Read every value below as a machine-learned estimate of what the stated method would give, not as a calculation or measurement. Some random noise has been added.

In the ML-predicted DFT-r2SCAN description of the Cl_i defect at the interface of Ti3Cu4 on Si (110) (remark: an idealized interface), the segregation energy (negative when the best interface site is more stable than a site inside the semiconductor) is -4.3 eV.
ML-predicted DFT-r2SCAN | one nitrogen atom in an interstitial position at the plane of contact between Cr3Ga and Si (110) (remark: an idealized interface) | dopant segregation energy (positive if the dopant prefers the semiconductor interior to every interface site) | -1.9 eV
[ML-predicted DFT-r2SCAN] The interfacial dopant segregation energy for an extra lithium atom between lattice sites at an interface site in the Hf5Ge3 (Mn5Si3 type)/SiGe (110) stack (remark: an idealized interface) is -0.30 eV.
Method: ML-predicted DFT-r2SCAN; property: segregation energy (best interface site versus semiconductor bulk, negative values favour pile-up); structure: gallium substituting for Si at the interface that Si (001) forms with a-In0.9P0.1O1.6 (remark: an idealized interface; a learned potential made the glass); value: 0.0 eV.
For the Pt3Si/Ge (111) interface with phosphorus substituting for Ge (remark: an idealized interface), the best-site segregation energy (interface minus semiconductor interior) expected from ML-predicted DFT-r2SCAN is -1.0 eV.
At the ML-predicted DFT-r2SCAN level, the interface segregation energy for boron occupying one Si site at the Si (111) face beneath a layer of NbCr2 (remark: an idealized interface) is -1.0 eV.
If you need the dopant segregation energy (positive if the dopant prefers the semiconductor interior to every interface site) for one cobalt atom in an interstitial position at the interface of SiGe (001) with an overlayer of ScSi (CrB type) (remark: an idealized interface), ML-predicted DFT-r2SCAN gives about -2.5 eV.
The ML-predicted DFT-r2SCAN result for the dopant segregation energy of antimony substituting for Ge located at the Ge (001)/Li (bcc) boundary (remark: an idealized interface) is -1.68 eV.
In the ML-predicted DFT-r2SCAN description of nickel at an interstitial site sitting between the a-HfO1.22N0.52 film and the SiGe (001) surface (remark: an idealized interface; a learned potential made the glass), the interfacial segregation energy (energy at the preferred interface site, taking the semiconductor interior as zero) is -0.3 eV.
Modelling the a-HfO2/Si3Ge (001) interface with a single zinc interstitial (remark: an idealized interface; a learned potential made the glass) with ML-predicted DFT-r2SCAN, one finds that the energy of segregation (dopant at the optimal interface site minus dopant in the semiconductor) is about -1.9 eV.
Entry for an interstitial palladium atom in the interfacial region of Hf4CuSi4 (relaxed from COD 7213544)/Si (110) (remark: an idealized interface): ML-predicted DFT-r2SCAN segregation energy per atom (most stable interface position minus a position inside the semiconductor) = -2.4 eV.
